Calculated results with some random noise added

Hf0.5Zr0.5O2 in hafnia's polar orthorhombic form, with Hf and Zr in alternate (001) planes, W replacing a Hf atom beside C replacing an O atom
functional: approximate HSE06
remark: the host may rearrange around C_O–W_Hf(+8); C_O–W_Hf(+8) may not be converged; the host may rearrange around C_O–W_Hf(+6); C_O–W_Hf(+6) may not be converged
transition level for +8/+6 relative to the VBM: 2.25 eV

4H-SiC, complex of a vanadium substitutional on Si and an interstitial H atom
functional: approximate hybrid DFT (HSE06)
(0/−) defect level above the top of the valence band: 2.05 eV

β-Ga2O3, N at an O site paired with a missing O atom
functional: approximate HSE06
binding energy (positive if they attract) (N_O(-1) + v_O(0) → N_O–v_O(-1)): 0.31 eV

wurtzite GaN, Be_Ga substitutional defect in the first coordination shell of the Ga vacancy
functional: approximate HSE06
remark: Be_Ga–v_Ga(+1) can rearrange into a lower defect; the host may rearrange around Be_Ga–v_Ga(+1); Be_Ga–v_Ga(0) can rearrange into a lower defect; Be_Ga–v_Ga can rearrange into a lower defect
transition level above valence band (+1/0): 0.75 eV